Estimates, from a fitted model

# ML-estimated band gap [eV]; ML-estimated static dielectric constant ε_s; ML-estimated temperature of fusion [K]; ML-estimated Debye temperature Θ_D [kelvin]
AgScTe2: 0.79, 21.3, 1322, 184
La1.85Nd0.15PCoO6: 2.8, 16.6, 1846, 433
Ru0.6I0.4AsS: 1.2, 16.8, 1078, 288
CuGa0.7In0.3Te2: 1.2, 12.1, 1055, 216
I-42m Hg2AgGaTe4: 0.30, 17.2, 931, 152
Mg2B0.6Bi1.4O5: 3.4, 21.1, 1389, 375
Cs2PdC1.9Si0.1: 2.7, 10.1, 1050, 161
Ta2Hg0.05Pd0.95S6: 0.79, 21.8, 1513, 235
Ce2ClCO3: 2.8, 12.6, 1736, 320
InSrO3: 3.3, 20.0, 1848, 397
CeSb0.21Te1.79: 0.69, 29.3, 1668, 199
In2TiNa2S6: 2.2, 13.4, 991, 227
P6_3/mmc Mo0.2W0.8S2: 2.1, 11.4, 1605, 271
Pnma BaKAsS4: 2.9, 10.0, 1020, 199
Zn2ScRbBr2O3: 5.2, 7.3, 1268, 226
Hf0.8O2Ti0.2: 3.8, 24.3, 2326, 471
Te0.92S0.08: 0.49, 40.1, 645, 150
KGe2N3: 3.3, 9.8, 1479, 555
Te(CoO2)2: 2.9, 11.0, 1329, 372
VZr2NaAs2O12: 3.3, 11.6, 1460, 437
Ti0.96Mg0.04O2: 3.2, 48.2, 1989, 719
ScAs0.04P0.96S4: 2.5, 9.2, 1101, 273
SiS0.21Se1.79: 2.0, 6.3, 863, 159
Ti1.9V0.1O3: 0.33, 23.4, 2043, 653